Within ML-r²SCAN, BeMgSn2P4 (I-4) (at 300 K) is found to have a 90% thermal conductivity accumulation frequency of 106 cm^-1.

Within ML-r²SCAN, PdSiO4 (No. 65) (calculated at 300 K) is found to have a 90% thermal conductivity accumulation frequency of 314 cm^-1.

Within ML-r²SCAN, NbYO4 (No. 15) (calculated at 300 K) is found to have a 90% thermal conductivity accumulation frequency of 312 cm^-1.

Within ML-r2SCAN+rVV10, InSiSbMg (No. 24) (calculated at 300 K) is found to have a 90% thermal conductivity accumulation frequency of 71.1 cm^-1.

Within ML-r²SCAN, PaRb2Si3O9 (No. 12) (calculated at 300 K) is found to have a 90% thermal conductivity accumulation frequency of 397 cm^-1.

NiYAs (No. 216) (calculated at 300 K) was studied in ML-r²SCAN, where its 90% thermal conductivity accumulation frequency equals 165 cm^-1.

GaMg2AgS4 (No. 59) (calculated at 300 K) was studied in ML-r²SCAN, where its 90% thermal conductivity accumulation frequency equals 167 cm^-1.

Mg3YbRhO6 (R-3c) (at 300 K) was studied in ML-r²SCAN, where its 90% thermal conductivity accumulation frequency equals 208 cm^-1.